hexagonal Sc3As2Te (#194)
functional: ML-r2SCAN
interband ε2 (2 eV): 8.5

monoclinic YHf2Te4 (#12)
functional: ML-r2SCAN+rVV10
interband ε2 (2 eV): 6.14

Zr3AgBP3Ir4 (P4mm)
functional: ML-r2SCAN
interband ε2 (2 eV): 19.7

Zr2RuPd (P4/mmm)
functional: ML-r2SCAN
interband ε2 (2 eV): 15.2

Pt7Bi (Fm-3m)
functional: ML-r2SCAN
interband ε2 (2 eV): 24.8

orthorhombic Mg5In (#65)
functional: ML-r2SCAN
interband ε2 (2 eV): 12.1

Sc2Pt3Al4Ge (P-4m2)
functional: ML-r2SCAN
interband ε2 (2 eV): 17.6

hexagonal Y3HfPd3Rh2 (#183)
functional: ML-r2SCAN
interband ε2 (2 eV): 18.0

BaCu3GeS5 (Amm2)
functional: ML-r2SCAN
interband ε2 (2 eV): 1.37

monoclinic Sr3Mg7Zn4 (#12)
functional: ML-r2SCAN
interband ε2 (2 eV): 10.2

cubic Re3NiPtN (#198)
functional: ML-r2SCAN
interband ε2 (2 eV): 33.4

rhombohedral AgHgIn4Se8 (#160)
functional: ML-r2SCAN+rVV10
interband ε2 (2 eV): 2.34

rhombohedral Ca3Ga9Re3NiPt2 (#166)
functional: ML-r2SCAN
interband ε2 (2 eV): 17.1

ZrNbNi2Sn4 (Cc)
functional: ML-r2SCAN
interband ε2 (2 eV): 21.9

tetragonal SrZn12NiSn3Ir3 (#107)
functional: ML-r2SCAN
interband ε2 (2 eV): 19.0

tetragonal YAu4As3 (#123)
functional: ML-r2SCAN
interband ε2 (2 eV): 21.5